Compound & Symmetry & Functional & Result \\
\hline
LiMn$_3$(HSO$_3$)$_6$(SO$_3$)$_2$ & R$\bar{3}$ & ML-r2SCAN+U & hole mass 21.5 m₀ \\
Cu$_5$MnBr$_{12}$ & C2/m & ML-r2SCAN+U+rVV10 & hole mass 3.8 m₀ \\
Ca$_2$BeO$_3$ & I4/mmm & ML-r2SCAN, averaged at 300 K, over all directions & average effective mass of holes 1.33 m₀ \\
Lu4O5 & I212121 & ML-HSE06 with spin-orbit coupling where it matters, averaged at 300 K, over all directions & average effective mass of holes with the HSE06 hybrid functional 1.16 m₀ \\
GaSiO$_3$ & P2$_1$ & ML-r2SCAN & hole mass 4.7 m₀ \\
LiYSe2 & R-3m & ML-r2SCAN+rVV10 & hole mass 0.79 m₀ \\
KBrF6 & R-3m & ML-r2SCAN & hole mass 4.3 m₀ \\
AgCrO$_3$F & Cm & ML-r2SCAN & hole mass 4.4 m₀ \\
Cs2Pd(IO3)6 & R-3 & ML-r2SCAN & hole mass 11.1 m₀ \\
Cs$_8$OI$_3$Br$_3$ & R$\bar{3}$m & ML-r2SCAN+rVV10 & hole mass 16.4 m₀ \\
K$_3$RbZnSbP$_9$ & P$\bar{3}$m1 & ML-r2SCAN+rVV10 & hole mass 1.13 m₀ \\
K$_2$CeUSe$_4$ & P2/m & ML-r2SCAN+rVV10 & hole mass 4.1 m₀ \\
Ra$_2$CdSe$_3$ & Pnma & ML-HSE06 with spin-orbit coupling where it matters, averaged at 300 K, over all directions & average effective mass of holes with the HSE06 hybrid functional 1.16 m₀ \\
C$_{16}$H$_{10}$N$_4$O$_4$ & P$\bar{1}$ & ML-r2SCAN+rVV10 & hole mass 6.0 m₀ \\
CuMgSi$_3$N$_5$ & Cc & ML-r2SCAN+rVV10 & hole mass 3.7 m₀ \\
H$_{17}$C$_{27}$N$_2$O$_2$F$_9$ & P2$_1$/c & ML-r2SCAN+rVV10 & hole mass 9.1 m₀ \\
AgAmMo$_2$O$_8$ & P3m1 & ML-r2SCAN & hole mass 17.2 m₀ \\
Cs2NbOCl5 & I4mm & ML-r2SCAN+rVV10 & hole mass 2.73 m₀ \\
Sn$_4$BiRhO$_{10}$F$_2$ & P2$_1$/c & ML-r2SCAN & hole mass 6.3 m₀ \\
Ca$_2$MnSnO$_6$ & P$\bar{1}$ & ML-r2SCAN+U & hole mass 3.18 m₀ \\
BiAuSc$_2$O$_6$ & Imma & ML-r2SCAN & hole mass 1.55 m₀ \\
RbTlCdCl$_6$ & P312 & ML-r2SCAN+rVV10 & hole mass 9.9 m₀ \\
GeHSe & P6$_3$/mmc & ML-r2SCAN & hole mass 0.54 m₀ \\
rhombohedral AcBaO₂Cl & R3 & ML-r2SCAN+rVV10 & hole mass 3.8 m₀ \\
Ag$_3$PdF$_7$ & Cm & ML-r2SCAN & hole mass 6.5 m₀ \\
C$_7$H$_{16}$TeNiSi & P2$_1$/m & ML-r2SCAN+rVV10 & hole mass 7.0 m₀ \\
Gd$_2$IBr$_5$ & Pm & ML-r2SCAN+rVV10 & hole mass 1.68 m₀ \\
trigonal ThNb₃Br₃I₄ & P3m1 & ML-r2SCAN+rVV10 & hole mass 4.8 m₀ \\
Li$_4$BiRhO$_6$ & C2 & ML-r2SCAN & hole mass 4.3 m₀ \\
Li3Tl3Hg3Se4S2 & Cc & ML-r2SCAN+rVV10 & hole mass 0.85 m₀ \\
Tm2MgCS2 & P21/c & ML-r2SCAN+rVV10 & hole mass 0.60 m₀ \\
NaBaAs$_3$ & C2/m & ML-r2SCAN+rVV10 & hole mass 1.14 m₀ \\